Q: What does ML-r2SCAN+rVV10 give for Ge0.51Se0.25S0.24 glass (remark: a learned potential made the glass)?
A: The average CN is 3.

Task: estimate the ML-r2SCAN+rVV10 result for B0.73C0.27 glass (1.719 g/cm3) (remark: a learned potential made the glass; the potential biases the coordination).
Answer: average CN 4

Q: What does ML-r2SCAN+rVV10 give for Ga0.23W0.17Sb0.09Se0.51 glass (remark: a learned potential made the glass)?
A: The average CN is 4.

Task: estimate the ML-r2SCAN+rVV10 result for W0.15Ge0.17Se0.68 glass (remark: a learned potential made the glass).
Answer: average CN 3

Q: What does ML-r2SCAN give for Zr0.5W0.31N0.19 glass (remark: a learned potential made the glass)?
A: The average CN is 11.

Q: What does ML-r2SCAN+rVV10 give for Ge0.14Sb0.32Se0.46S0.08 glass (remark: a learned potential made the glass)?
A: The average CN is 3.

Q: What does ML-r2SCAN give for Fe0.62Zr0.17Ta0.11Sc0.1 glass (remark: a learned potential made the glass)?
A: The average CN is 12.

Q: What does ML-r2SCAN+rVV10 give for Ge0.24As0.35Se0.2S0.21 glass (remark: a learned potential made the glass)?
A: The average CN is 3.